## AgAlS2(103)/MgTe(11-20) interface
ML-r2SCAN+rVV10 with HSE06 band edges results
conduction band lineup (AgAlS2 measured from MgTe): -0.4 eV

## WN(0001) on NiSi(001), lattice match 2
ML-r2SCAN+rVV10 results
minimum distance across the interface d_min: 2.4 angstrom

## La2Ir3PdAs4 [I4/mmm]
ML-r2SCAN results
imaginary part of the dielectric constant due to interband transitions at 2 eV: 12

## rhombohedral LiH3F4 [R-3c]
ML-r2SCAN results
highest lattice vibrational frequency: 2909 cm^-1